ML estimates for materials that may not exist (not calculations)

ML-r2SCAN with HSE06 band edges run on Al2Mo3S12 (Pbcn), indium-on-aluminum substitution (In(Al)) (remark: further charges may be stable) finished: (0/+) defect level above the top of the valence band = 0.1 eV
ML-r2SCAN with hybrid band edges run on a-Nb2O5 on top of Si (remark: a learned potential made the glass; this method failed a lab check) finished: conduction-band offset ΔEc (Nb2O5 relative to Si) = 0.2 eV
ML-HSE06 run on BaSr2AlO4F (I4/mcm), nickel-on-aluminum substitution (Ni(Al)) (remark: further charges may be stable) finished: (0/+) defect level above the top of the valence band = 0.3 eV
ML-r2SCAN with HSE06 band edges run on C8H18N3OP (P-1), phosphorus-on-hydrogen antisite (P(H)), at the defect's most favorable μ limit (remark: further charges may be stable) finished: energy of defect formation with the Fermi level at the gap centre = 1.8 eV
ML-HSE06 run on Sn3Mo4S11 (P-3) finished: predicted bandgap energy = 0.9 eV
ML-r2SCAN run on Zr4VGe6BAu (I4mm) finished: bulk resistivity at room temperature = 35 μΩ·cm
ML-r2SCAN+rVV10 run on amorphous silicon-arsenic-selenium (39 at.% Si, 23 at.% As and 38 at.% Se) (remark: a learned potential made the glass) finished: density (d) = 3.5 g/cm^3
ML-r2SCAN run on K3LuSb2O6 (P-3m1) finished: predicted bandgap energy = 3.1 eV